InTiSbO6 (space group P-31c)
functional: ML-r2SCAN
effective hole mass: 4.1 mₑ

CaGa4Te7 (space group Pmn21)
functional: ML-r2SCAN+rVV10
effective hole mass: 0.94 mₑ

Y(GeH3ON)2(HGeO2)3 (space group C2)
functional: ML-r2SCAN
effective hole mass: 3.19 mₑ

CsK2TaTe4 (space group I-42m)
functional: ML-r2SCAN+rVV10
effective hole mass: 0.99 mₑ

AuTaF4 (space group P21/c)
functional: ML-r2SCAN+rVV10
effective hole mass: 0.82 mₑ

SrO2 (space group I4/mcm)
functional: ML-r2SCAN
effective hole mass: 1.59 mₑ

Ba2SnO3 (space group P21/c)
functional: ML-r2SCAN+rVV10
effective hole mass: 1.39 mₑ

InSiPS (space group Pmn21)
functional: ML-r2SCAN
effective hole mass: 0.50 mₑ

RbH3C5Br3S (space group P-1)
functional: ML-r2SCAN
effective hole mass: 4.0 mₑ

MnGaSi (space group Fdd2)
functional: ML-r2SCAN
effective hole mass: 1.67 mₑ

CaInNbO5 (space group C2/c)
functional: ML-r2SCAN
effective hole mass: 3.19 mₑ

RbSbClF3 (space group Pbca)
functional: ML-r2SCAN
effective hole mass: 7.6 mₑ

SrInON (space group Pmma)
functional: ML-r2SCAN
effective hole mass: 0.93 mₑ

K2YPuTl2Ag2Br16 (space group P21)
functional: ML-r2SCAN+U
effective hole mass: 3.7 mₑ

Sr4SbPO (space group I4mm)
functional: ML-r2SCAN+rVV10
effective hole mass: 0.54 mₑ

GdOCl (space group P4/nmm)
functional: ML-r2SCAN
effective hole mass: 2.10 mₑ

Cs8Tl4InB3Te16 (space group I-42m)
functional: ML-r2SCAN+rVV10
effective hole mass: 1.33 mₑ

AlTaWO7 (space group P2/m)
functional: ML-r2SCAN+rVV10
effective hole mass: 2.81 mₑ

NbOIBrCl (space group C2)
functional: ML-r2SCAN
effective hole mass: 2.01 mₑ

Zn3O2Te (space group Cc)
functional: ML-r2SCAN+rVV10
effective hole mass: 0.80 mₑ

Cs2Hg3I8·H2O (space group Cm)
functional: ML-r2SCAN
effective hole mass: 1.73 mₑ

KIn(BrO3)4 (space group P21/c)
functional: ML-r2SCAN+rVV10
effective hole mass: 9.6 mₑ

MgHf7O6N6 (space group Pa-3)
functional: ML-r2SCAN
effective hole mass: 1.80 mₑ

InMoO3 (space group P21/m)
functional: ML-r2SCAN
effective hole mass: 2.51 mₑ

Fr7KMn2Cl12 (space group P-1)
functional: ML-r2SCAN+U
effective hole mass: 21.5 mₑ

Li3Zn2In4AgS10 (space group P-3m1)
functional: ML-r2SCAN+rVV10
effective hole mass: 1.25 mₑ

LiGaPu(PO4)2F2 (space group P1)
functional: ML-r2SCAN+U
effective hole mass: 12.4 mₑ

BaSi(AsO4)2 (space group R-3)
functional: ML-r2SCAN
effective hole mass: 3.16 mₑ

AlIn3Se5 (space group R3m)
functional: ML-r2SCAN+rVV10
effective hole mass: 0.94 mₑ

C10H16N4O2 (space group P-1)
functional: ML-r2SCAN+rVV10
effective hole mass: 6.4 mₑ

Ba10Pa2Ge3As18 (space group P-4), carriers: holes
functional: ML-HSE06 with spin-orbit coupling where it matters, averaged at 300 K, over all directions
average hole effective mass (HSE06): 1.43 mₑ

Y23Fe8SbO48 (space group P1)
functional: ML-r2SCAN+U
effective hole mass: 18.0 mₑ